Calculated results with some random noise added

monoclinic hafnium(IV) oxide, complex formed by Sc incorporated on the Hf sublattice and Mg incorporated on the Hf sublattice by approximate HSE06 => transition level (-/3-) above Ev 1.93 eV